# Approximate values from a learned model for materials that may not exist

V4CP2N (P-3m1) was studied in ML-r²SCAN, where its plasma frequency equals 3.74 eV.
A neutral Te-site vacancy in Ra3Ge2Si2Te (I4cm) (Te-rich limit) was studied in ML-r2SCAN+rVV10, where its defect formation energy equals 4.01 eV.
the rhombohedral MoS2(0001)/rhombohedral NaRhO2(0001) heterointerface was studied in ML-r2SCAN+rVV10 with HSE06 band edges, where its valence offset (film less substrate) equals 0.09 eV.
A Li-for-Zn substitution in GaZn2AgSe4 (I-42m) (Δμ at the growth limit of lowest defect ΔHf) was studied in ML-r2SCAN with HSE06 band edges (remark: further charges may be stable), where its formation energy with Fermi level in mid gap equals 0.05 eV.